Output of a DFT surrogate for known or invented materials

## Zn2AsI (I-42d)
ML-r2SCAN+rVV10 results
effective mass of electrons: 0.139 m_0

## Sc$_{2}$Se$_{5}$O$_{13}$ (P-1, triclinic)
ML-r2SCAN+rVV10 results
effective mass of electrons: 2.8 m_0

## C16H15AgN4O3Se (#2)
ML-r2SCAN+rVV10 results
effective mass of electrons: 5.9 m_0

## Ba$_{3}$LuB$_{9}$O$_{18}$ (P6$_{3}$/m, hexagonal)
ML-r2SCAN results
effective mass of electrons: 0.57 m_0

## C$_{10}$H$_{12}$N$_{2}$O$_{7}$ (P1, triclinic)
ML-r2SCAN+rVV10 results
effective mass of electrons: 7.6 m_0

## La$_{3}$SCl$_{7}$ (P3m1, trigonal)
ML-r2SCAN+rVV10 results
effective mass of electrons: 9.7 m_0

## LaMgGeBr (R-3m, rhombohedral)
ML-r2SCAN+rVV10 results
effective mass of electrons: 0.59 m_0

## C$_{12}$H$_{8}$BrCuN$_{2}$ (P-1, triclinic)
ML-r2SCAN+rVV10 results
effective mass of electrons: 5.3 m_0

## MgNiZrO$_{4}$ (Imma, orthorhombic)
ML-r2SCAN+U results
effective mass of electrons: 1.23 m_0

## Mg$_{3}$Ga$_{2}$CoSe$_{5}$S$_{2}$ (P-1, triclinic)
ML-r2SCAN results
effective mass of electrons: 10.6 m_0

## C$_{8}$H$_{18}$N$_{2}$O$_{9}$ (P2/c, monoclinic)
ML-r2SCAN+rVV10 results
effective mass of electrons: 7.1 m_0

## KNaSrF$_{4}$ (P2$_{1}$/m, monoclinic)
ML-r2SCAN results
effective mass of electrons: 0.59 m_0

## Rb2SrSnO4 (I-4)
ML-r2SCAN results
effective mass of electrons: 0.46 m_0

## ZnBeBPN$_{4}$ (I-4, tetragonal)
ML-r2SCAN results
effective mass of electrons: 0.48 m_0

## Cs3PaGe2Se6 (C2/m)
ML-r2SCAN results
effective mass of electrons: 19.8 m_0

## NaTlLi$_{2}$Te$_{2}$ (P-3m1, trigonal)
ML-r2SCAN+rVV10 results
effective mass of electrons: 0.40 m_0